The numbers that follow are not calculations or measurements: all are machine-learned estimates of what the specified method would give. Some random noise has been added.

Within the surrogate HSE06 hybrid DFT approximation, the E$_{b}$ for neutral defects (positive means attraction) for Nb on Si's site next to interstitial Li in diamond cubic Si (Fd-3m) takes the value about 0.8 eV.
The surrogate HSE06 hybrid DFT total binding energy (energy released on assembling the neutral cluster from isolated neutral defects) for a vacancy with four B on neighbouring lattice sites in α-Ge is 0.2 eV.
Using surrogate HSE06 hybrid DFT, we find that the binding energy for neutral pair from neutral constituents (positive = bound) for an interstitial W atom next to a substitutional S dopant (Wᵢ–S_Si) in diamond cubic Si is 1.1 eV.
We consider diamond-cubic Ge (Fd-3m) containing one Pd atom in an interstitial position attached to a vacancy decorated with two C on adjacent substitutional sites, for which the surrogate HSE06 hybrid DFT trapping energy (energy released when the neutral cluster binds one more neutral interstitial) is about 3.7 eV.
For reference, the surrogate HSE06 hybrid DFT binding energy of the complex for neutral pair from neutral constituents (positive if bound) for the complex formed by a Nb interstitial and a substitutional Hf dopant in Si is 1.3 eV.
Within surrogate HSE06 hybrid DFT, the binding energy (positive if they attract) (between neutral defects) for a vanadium substitutional on silicon next to an interstitial nitrogen atom in zinc-blende SiGe (F-43m, an ordered alloy) comes to 2.8 eV.
The surrogate HSE06 hybrid DFT value of the interstitial detachment energy (cost of moving the added interstitial far from the cluster, all species neutral) for the defect in Si made by adding one Nb atom in an interstitial position to a vacancy decorated with one Te on adjacent substitutional sites is about 3.11 eV.
